ML-r2SCAN gives glassy SnZnGeInOx (Sn:Zn:Ge:In = 32:30:29:9) (remark: a learned potential made the glass) a static dielectric constant of 12.7.